| compound | symmetry | case | functional | remark | result |
|---|---|---|---|---|---|
| RaYbCuS₃(131) surface | Cmcm | - | ML-RPBE | - | ΔE_N (RPBE) 1.9 eV |
| Y₄Zr₄O₅N₄I₆ | P4̄m2 | - | ML-r2SCAN, quasi-harmonic to first order | - | direction-averaged linear expansion coefficient αL(300 K) computed with the r2SCAN functional 11 ppm/K |
| glassy Ge–As–S (34 at.% Ge, 18 at.% As and 48 at.% S) | - | - | ML-r2SCAN+rVV10 | a learned potential made the glass | density 3.5 g/cc |
| hexagonal GaN(112̄0) with a MAX-phase Ti₂GaN(0001) overlayer | - | - | ML-r2SCAN+rVV10 with HSE06 band edges | this method failed a lab check | electron injection barrier 0.6 eV |
| ZrRhSc | Pnma | (001) surface | ML-r2SCAN | - | E_vac − EF 3.1 eV |
| IrSn₂(331) surface | Fm3̄m | - | ML-r2SCAN | - | surface formation energy 1.0 J/m2 |
| Si₀.₈₁₂₅Ge₀.₀₆₂₅Sn₀.₁₂₅–Si₀.₀₆₂₅Ge₀.₈₇₅Sn₀.₀₆₂₅ heterointerface, coherently strained to (001)-oriented Si₀.₇₅Ge₀.₂₅ | - | - | ML-HSE06 with spin–orbit coupling | this method failed a lab check | conduction band offset Ec(second layer) − Ec(first layer) 0.3 eV |
| C₁₅H₁₅NO₂ | P1̄ | - | ML-r2SCAN+U | - | effective mass of electrons 7 m₀ |
| LiNb3O8 | P21/c | neutral Nb vacancy, Nb-rich | ML-r2SCAN | - | formation energy E_f 13.6 eV |
| BaYAlSe₄ | P2₁/m | - | ML-r2SCAN+rVV10 | without LO-TO splitting | maximum zone-center phonon frequency (no LO-TO splitting) 401 cm^-1 |
| CrB contact on SiGe(001) | - | - | ML-r2SCAN | - | specific interface energy γi 1.9 J/m2 |
| cubic ZnSe₂(100) on a tetragonal Ga₂AsP(100) [zincblende (110)] substrate | - | - | ML-r2SCAN+rVV10 with HSE06 band edges | - | valence band offset Ev(film) − Ev(substrate) 0.0 eV |
| Ca2Al2Hf2O9 | Pbcn | La on Ca's site, in the growth that favours it most | ML-r2SCAN with HSE06 band edges | further charges may be stable | formation energy (EF = Eg/2) -1.0 eV |
| CsCr₃Ni₆Rh₂ | P6₂22 | - | ML-r2SCAN | - | E_f 0.1 eV atom⁻¹ |
| glassy Ge-La-O-N (cation ratio Ge:La = 93:7, N/(N+O) = 0.37) | - | - | ML-r2SCAN | a learned potential made the glass | formation energy per atom (ΔEf) -1.6 eV atom⁻¹ |
| ScNbO₄ | I4₁/a | point defect Oᵢ, Δμ at the growth limit of lowest defect ΔHf | ML-r2SCAN with HSE06 band edges | further charges may be stable | formation energy (EF = Eg/2) 2.4 eV |